Estimated by a model fitted to DFT

When Zr interstitial migration in AlAs (aluminum arsenide) (neutral charge state) is calculated with surrogate r2SCAN, the migration barrier is 1.86 eV.

When the F interstitial complexed with Br replacing O in theta-Al2O3 is calculated with ML-predicted HSE06, the binding energy Eb (Br_O (q = +2) + F_i (q = +1) → (Br_O–F_i) (q = +3), > 0 is attractive) is 0.74 eV.

We ran estimated HSE06 on N replacing O complexed with Mo replacing Sr in tetragonal SrTiO3 and found that its binding energy Eb (Mo_Sr (q = +3) + N_O (q = +4) → (Mo_Sr–N_O) (q = +7), > 0 is attractive) is 0.18 eV.

When a Si self-interstitial complexed with substitutional P in Si is calculated with surrogate HSE06 (remark: shallow levels aren't counted), the acceptor level (0/-1) above Ev is 0.83 eV.

When Hf migration by the interstitial mechanism in WS2 in P63/mmc (bulk 2H, charge +1) is calculated with surrogate r2SCAN, the migration barrier is 1.64 eV.

We ran ML-predicted HSE06 on the Li interstitial complexed with P replacing Sb in GaSb (gallium antimonide) and found that its binding energy Eb (neutral defects, > 0 is attractive) is -0.06 eV.

When Cu on Si's site next to F on O's site in alpha-quartz SiO2 in P3221 is calculated with ML-HSE06 (remark: shallow levels aren't counted), the acceptor level (0/-1) above Ev is 2.19 eV.

When Ag replacing Cd complexed with Ag replacing Cd in CdTe (cadmium telluride) is calculated with ML-predicted HSE06, the binding energy Eb (Fermi level in the middle of the gap, > 0 is attractive) is -0.28 eV.